(001)-oriented orthorhombic intermetallic RbZn₂Ga surface (No. 53) by ML-DFT-r2SCAN -> workfunction 2.03 eV
Cd₀.₁₈₇₅Mg₀.₈₁₂₅S₀.₆₈₇₅Te₀.₃₁₂₅/In₀.₃₇₅Al₀.₆₂₅As heterojunction, coherently strained to (001)-oriented InP by ML-HSE06 + spin-orbit coupling (remark: this method failed a lab check) -> conduction band step from Cd₀.₁₈₇₅Mg₀.₈₁₂₅S₀.₆₈₇₅Te₀.₃₁₂₅ to In₀.₃₇₅Al₀.₆₂₅As -0.14 eV
tetragonal ordered ZnSe₀.₂S₀.₈ (No. 119), selenium self-interstitial by ML-r2SCAN with HSE06 band edges (remark: further charges may be stable) -> (0/+) donor level above the valence band 0.70 eV
Au3Si on amorphous HfSiO4 by ML-DFT-r2SCAN (remark: a learned potential made the glass; this method failed a lab check) -> effective work function of the metal on the dielectric 4.64 eV